| Formula | Symmetry | Functional | Hole effective mass m_h* [m₀] |
|---|---|---|---|
| Cl1 Hg1 K4 O15 V5 | Cm | ML-r²SCAN | 8.7 |